{"formula": "amorphous As₂₇S₂₀Si₂₆Te₂₇", "xc": "an ML model of a learned potential", "density ρ [g cm⁻³]": 3.62}
{"formula": "Au₄La₂MgSn₃", "sg": "P-4m2, No. 115", "xc": "ML-r2SCAN", "incompressibility [GPa]": 86}
{"formula": "InAs₀.₃₇₅P₀.₆₂₅/In₀.₇₅Al₀.₂₅As₀.₇₅Sb₀.₂₅ (substrate: InP(001))", "xc": "ML-HSE06 + spin-orbit coupling", "remark": "this method failed a lab check", "electron barrier from InAs₀.₃₇₅P₀.₆₂₅ into In₀.₇₅Al₀.₂₅As₀.₇₅Sb₀.₂₅ [eV]": 0.13}
{"formula": "BaMo₂Na₂O₈", "sg": "C2/c, No. 15", "xc": "ML-r2SCAN", "shear modulus μ [GPa]": 16.5}
{"formula": "Mo2RuSn4B2", "sg": "Cmmm", "xc": "ML-r2SCAN", "predicted bandgap [eV]": 0.00}
{"formula": "Sc₂Se₄Si", "sg": "Fd-3m, No. 227", "case": "selenium vacancy (Vac_Se) diffusion, ion charge: -2, path: the easiest", "xc": "ML-r2SCAN on a learned potential's paths", "migration barrier [eV]": 0.97}
{"formula": "AlBr₅Ge", "sg": "Cc, No. 9", "xc": "ML-HSE06", "predicted bandgap [eV]": 4.01}
{"formula": "Bi2Se2S", "sg": "R-3m", "case": "(10-14) surface, from the bulk band edges", "xc": "ML-r2SCAN+rVV10", "valence band maximum below the vacuum level [eV]": 5.09}